Task: estimate the ML-HSE06 result for the H interstitial in MgTi$_{2}$O$_{2}$(PO$_{4}$)$_{2}$ in P2$_{1}$/c (remark: further charges may be stable).
Answer: (0/1+) charge transition level above the VBM 3.73 eV

Task: estimate the ML-r²SCAN result for Ca$_{2}$Zn$_{3}$Ga$_{2}$ in C2/m.
Answer: plasma frequency 4.81 eV

Task: estimate the ML-r2SCAN+U+rVV10 and HSE06 result for Rb$_{2}$LiNbPdO$_{4}$ in I4/mmm.
Answer: ε$_{s}$ 9.3

Task: estimate the ML-r2SCAN+rVV10 result for the (001) surface of LaGeSnFe in P-4m2.
Answer: work function Φ 4.48 eV

Task: estimate the ML-r2SCAN+rVV10 result for Te$_{60}$Ag$_{18}$Si$_{13}$Se$_{9}$ glass (remark: a learned potential made the glass).
Answer: energy of formation from the elements 0.01 eV/atom

Q: What does ML-r²SCAN give for Zn$_{2}$BeTe$_{3}$(10-11) in P3m1?
A: The VBM depth below vacuum is 5.40 eV.

Q: What does ML-r²SCAN give for (Ra,Te)O$_{x}$-inserted amorphous SiO$_{2}$/HfO$_{2}$ (inserted cations: 75% Ra, 25% Te) (remark: a learned potential made the glass; this method failed a lab check; the HfO2 is largely crystalline)?
A: The ΔV$_{th}$ is -1.173 V.

Task: estimate the ML-r²SCAN result for K$_{2}$In$_{4}$Cu$_{4}$Se$_{9}$ in P6$_{3}$.
Answer: CBM effective mass 0.132 m_e

Task: estimate the ML-r²SCAN result for V$_{6}$SiB(012) in Pmc2$_{1}$.
Answer: work function Φ 4.05 eV

Q: What does ML-r²SCAN give for Zr$_{3}$Si$_{2}$ on Ga$_{2}$AsP(001)?
A: The interface energy is 0.12 J m-2.

Q: What does ML-r²SCAN give for Ti$_{3}$Zn$_{4}$Al$_{2}$ in C2/m?
A: The rigidity modulus is 85 GPa.

Task: estimate the ML model of the study of a defect (r2SCAN, against HSE06's band edges) result for a Ba substitutional on Bi in mullite-type Bi$_{2}$Al$_{4}$O$_{9}$ (remark: further charges may be stable).
Answer: ΔE$_{f}$ of the defect at midgap under optimal growth conditions for its formation 1.07 eV

Task: estimate the ML-r²SCAN result for Pd$_{5}$Si$_{2}$F$_{2}$ in P-1.
Answer: estimated band gap E$_{g}$ 0.00 eV

Task: estimate the ML-r²SCAN result for La$_{14}$Co$_{2}$Si$_{3}$Ge$_{2}$ in Cmcm.
Answer: estimated band gap E$_{g}$ 0.00 eV

Q: What does ML-r2SCAN+rVV10 give for Ba$_{2}$ZnBiAs in P2$_{1}$/m?
A: The K$_{0}$ is 30.0 GPa.

Q: What does ML-r2SCAN+U give for Ag$_{2}$NiMnO$_{4}$ in P2/c (remark: without LO-TO splitting)?
A: The highest Γ-point phonon frequency is 645 cm⁻¹.

Task: estimate the ML-r²SCAN result for Ba$_{3}$Sc$_{2}$N$_{4}$ in C2/c.
Answer: ΔE$_{f}$ -1.23 eV/atom

Task: estimate the ML-r²SCAN result for Ca$_{3}$Te$_{2}$Se in P-3m1.
Answer: mean linear CTE at 300 K 14.5 ppm/K

Task: estimate the ML-r²SCAN result for the Y_In–In_Y double antisite in Y$_{2}$Au$_{3}$In in Fmmm (charge: 0).
Answer: energy cost of swapping two nearby atoms 1.25 eV

Task: estimate the ML-r2SCAN+rVV10 result for Ga2Te5 in C2/m.
Answer: effective mass (holes) 0.43 m_e

Q: What does ML-r²SCAN give for AlTi$_{3}$Si$_{3}$O$_{12}$N in R3 (temperature: 300)?
A: The lattice contribution to the thermal conductivity at 300 K (directional average, single isotope per element, r2SCAN + BTE) is 9.1 W m⁻¹ K⁻¹.

Task: estimate the ML-r2SCAN+rVV10 result for Se$_{47}$Ge$_{35}$Al$_{18}$ glass (remark: a learned potential made the glass).
Answer: Young's modulus 41.8 GPa

Task: estimate the ML-r²SCAN result for Ba$_{2}$SrZr$_{2}$O$_{7}$(131) in Fmm2.
Answer: VBM depth below vacuum 4.46 eV

Q: What does ML-r²SCAN give for AgTi2N3 in Cmcm?
A: The ΔE$_{f}$ is -1.06 eV/atom.